Sc on 4H-SiC(0001) was studied in ML-r2SCAN with HSE06 band edges (remark: this method failed a lab check), where its electron barrier equals 1.3 eV. a LaCu₂/4H-SiC(0001) stack was studied in ML-r2SCAN with HSE06 band edges (remark: this method failed a lab check), where its electron barrier equals 1.2 eV. CuS on O-terminated diamond(001) was studied in ML-r2SCAN with HSE06 band edges (remark: this method failed a lab check), where its electron barrier equals 2.6 eV. Within ML-r2SCAN with HSE06 band edges, a NbB/ZnO(0001̄) stack (remark: this method failed a lab check) is found to have an electron barrier of 0.0 eV. Within ML-r2SCAN with HSE06 band edges, an AuCu₃/β-Ga₂O₃(100) stack (remark: this method failed a lab check) is found to have an electron barrier of 0.7 eV. a Pd₃P/diamond(111) stack was studied in ML-r2SCAN with HSE06 band edges (remark: this method failed a lab check), where its electron barrier equals 4.2 eV. Within ML-r2SCAN with HSE06 band edges, a ScRh/In₂AsP(110) stack (remark: this method failed a lab check) is found to have an electron barrier of -0.2 eV. Within ML-r2SCAN with HSE06 band edges, ZrAg on InGaAs2(001) (remark: this method failed a lab check) is found to have an electron barrier of -0.2 eV.